Estimates, from a fitted model

For each compound: ML-estimated phonon thermal conductivity [W/(m K)]; ML-estimated Debye temperature [K]; ML-estimated shear modulus G [gigapascals]
Ca(HgSb)2 = 0.80, 160, 15
CoC0.93Ge0.07 = 12.2, 590, 110
MgCd2P2 (P-3m1) = 1.62, 280, 30
In3S7SbSi = 1.09, 220, 18
Ba0.92Fe4As0.2P11.84 = 10.4, 650, 120
K3TbMg3Sb4 = 1.55, 220, 18
GeIn0.75Bi2.25SbTe7 = 0.441, 160, 19
Ag0.08Tl0.92Se = 0.446, 130, 11
Mn0.17Ni0.83Si (P213, no. 198) = 4.71, 520, 80
PbBi4Se7 = 1.14, 170, 21
Rb6Sb10Pb7Se25 = 0.55, 160, 13
AgHgGaSe3 = 0.455, 170, 17
CrSeTe3 (R-3, no. 148) = 1.72, 190, 20
Ta0.81Co0.2Ir0.8Sb = 3.30, 260, 67
Cs5Cu21Se23 = 1.19, 190, 15
CeRhSi4.89Sn0.11 = 5.7, 420, 65
Ba0.46Ca0.46Fe4Bi12.04 = 0.80, 160, 24
NiS4P2 = 5.1, 250, 18
Ca3In0.1Ga0.9As3 = 1.53, 300, 30
Gd3PdMg2 = 2.40, 210, 22
YbCd2Ga2 = 2.81, 220, 29
La0.0546Ce0.8554Fe4Sb11.97 (Im-3, no. 204) = 1.50, 300, 59
CsMg13 = 1.58, 330, 18
ZrCo0.77Ir0.23Sb = 10.3, 360, 80
Ba5Mn6Ag2P8 = 3.22, 310, 36
Sb2ZnGe = 7.3, 260, 29
Li3ZrSb2 = 3.62, 310, 38
Cu3GeO = 1.86, 270, 32
I0.04La0.96RhGe2 = 2.50, 280, 42
SrCu2Te2 (Pnma) = 0.86, 190, 18
TaAlFe2 = 23.2, 520, 150
Eu3AlSb3 (P21/c, no. 14) = 1.07, 200, 24